Compound & Symmetry & Functional & Result \\
\hline
ZnYPt10 & C2221 & ML-DFT (r2SCAN) & maximum plasma frequency 5.07 eV \\
triclinic C$_{18}$H$_{15}$CuN$_{4}$O$_{4}$ & P$\bar{1}$, triclinic & ML-r²SCAN + SOC & spin-splitting energy ΔE (CB) 0.0 meV \\
tetragonal ScRh$_{2}$IrB & P4/mmm, tetragonal & ML-DFT (r2SCAN) & single-crystal elastic constant C13 124 GPa \\
Pnma TiSi(110) on F-43m GaSb(100) & - & ML-r²SCAN+rVV10 & d$_{min}$ (film–substrate) 2.46 Å \\
orthorhombic FrCrP$_{2}$Se$_{7}$ & Cmc2$_{1}$, orthorhombic & ML-r²SCAN and HSE06 & maximum piezoelectric energy-harvesting figure of merit (FOM) 0.24 GPa \\
tetragonal Rb$_{3}$Mg$_{2}$H$_{7}$ & I4/mmm, tetragonal & ML-r²SCAN+rVV10 shifted to the HSE06 gap & refractive index at 589 nm 1.80 \\
Y$_{2}$C$_{3}$(100) grown on tetragonal ZrO$_{2}$(001), coincidence cell 2 & - & ML-r²SCAN+rVV10 & d$_{min}$ (film–substrate) 2.18 Å \\
triclinic VMoO$_{5}$F & P1, triclinic & ML-r²SCAN+rVV10 & VB1–VB2 splitting 0.117 eV \\
Al0.625Ga0.375Sb/AlAs0.1875Sb0.8125 on GaSb(001) & - & ML-HSE06 + SOC & estimated band gap of Al$_{0.625}$Ga$_{0.375}$Sb 1.29 eV \\
BaPtSi & P213 & ML-DFT (r2SCAN) & N(E$_{F}$) 0.202 per eV per atom \\
tetragonal LiSrCuO$_{2}$ & I4/mmm, tetragonal & ML-DFT (r2SCAN) & dE_g/dP 5 meV/GPa \\
tetragonal Sr$_{2}$AsNb$_{4}$O$_{9}$ & P4/mmm, tetragonal & ML-DFT (r2SCAN) & interband contribution to ε$_{2}$ at 5 eV 3.52 \\